ML-r²SCAN predicts that Co<sub>0.61</sub>Ni<sub>0.24</sub>B<sub>0.15</sub> glass (remark: a learned potential made the glass) has a volumetric mass density of 8.52 g/cm³.